Machine-learning estimates, not calculations

{"compound": "film of Co₂MnSn(100) on titanium disulfide (0001)", "method": "estimated r2SCAN+rVV10", "remark": "this method failed a lab check: work of separation", "W_sep [J/m^2]": 2.1}
{"compound": "Fm-3m NaCl(100) on I4/mmm Ba2ZrO4(001)", "method": "estimated r2SCAN+rVV10", "W_sep [J/m^2]": 0.4}
{"compound": "film of PdCoO₂(0001) on aluminum(100)", "method": "estimated r2SCAN+rVV10", "W_sep [J/m^2]": 5.6}
{"compound": "film of gadolinium vanadate (100) on Cu₂MgSiS₄(010)", "method": "estimated r2SCAN+rVV10", "W_sep [J/m^2]": 0.73}
{"compound": "film of YZn(100) on germanium(110)", "method": "estimated r2SCAN+rVV10", "remark": "this method failed a lab check: work of separation", "W_sep [J/m^2]": 2.81}
{"compound": "Pm-3m VTc(110) on P-421m BaTe3(100)", "method": "estimated r2SCAN+rVV10", "remark": "this method failed a lab check: work of separation", "W_sep [J/m^2]": 2.59}
{"compound": "film of IrGe(011) on Ag₂BaSnSe₄(001)", "method": "estimated r2SCAN+rVV10", "remark": "this method failed a lab check: work of separation", "W_sep [J/m^2]": 0.83}
{"compound": "film of BaAgSb(101̄2) on potassium tetrachloroplatinate (111)", "method": "estimated r2SCAN+rVV10", "W_sep [J/m^2]": 0.57}
{"compound": "Fm-3m Cu(110) on Fm-3m Pb(111)", "method": "estimated r2SCAN+rVV10", "W_sep [J/m^2]": 1.95}
{"compound": "film of lutetium monosulfide (100) on aluminum arsenide (100)", "method": "estimated r2SCAN+rVV10", "remark": "this method failed a lab check: work of separation", "W_sep [J/m^2]": 1.14}
{"compound": "film of cubic lanthanum(100) on lanthanum tantalate (001)", "method": "estimated r2SCAN+rVV10", "remark": "this method failed a lab check: work of separation", "W_sep [J/m^2]": 1.3}
{"compound": "film of SrNb₄O₆(001) on vanadium diboride (101̄2)", "method": "estimated r2SCAN+rVV10", "W_sep [J/m^2]": 2.77}
{"compound": "film of Nb₃B₂(100) on LiZn(110)", "method": "estimated r2SCAN+rVV10", "W_sep [J/m^2]": 2.66}
{"compound": "film of LuRh₂(100) on copper germanide (001)", "method": "estimated r2SCAN+rVV10", "W_sep [J/m^2]": 3.11}
{"compound": "film of NbRu(110) on strontium chloride (111)", "method": "estimated r2SCAN+rVV10", "remark": "this method failed a lab check: work of separation", "W_sep [J/m^2]": 0.75}
{"compound": "film of Pt₂B(0001) on potassium(111)", "method": "estimated r2SCAN+rVV10", "W_sep [J/m^2]": 1.66}
{"compound": "Pm-3m AuZn(111) on Im-3m W(110)", "method": "estimated r2SCAN+rVV10", "W_sep [J/m^2]": 3.53}
{"compound": "film of platinum(111) on α-W(100)", "method": "estimated r2SCAN+rVV10", "W_sep [J/m^2]": 5.85}
{"compound": "Fm-3m NdSe(100) on Pnma BaCl2(100)", "method": "estimated r2SCAN+rVV10", "remark": "this method failed a lab check: work of separation", "W_sep [J/m^2]": 0.59}
{"compound": "film of MgPd(110) on chrome carbide (101)", "method": "estimated r2SCAN+rVV10", "W_sep [J/m^2]": 2.96}
{"compound": "film of titanium aluminide (110) on Pt₂Si₃(101̄0)", "method": "estimated r2SCAN+rVV10", "W_sep [J/m^2]": 2.92}
{"compound": "Ag(001) on ZnO(11−20) (wurtzite structure)", "method": "estimated r2SCAN+rVV10", "remark": "this method failed a lab check: a work of adhesion's change between two substrates", "W_sep [J/m^2]": 1.04}
{"compound": "film of diyttrium carbide (0001) on NbAu₂(101̄0)", "method": "estimated r2SCAN+rVV10", "W_sep [J/m^2]": 3.48}
{"compound": "film of LuMg(100) on Nb₃Se₄(101̄0)", "method": "estimated r2SCAN+rVV10", "W_sep [J/m^2]": 2.03}